Cs2La2HfS6 (C2/m); ML-HSE; ΔHf: -2.00 eV/atom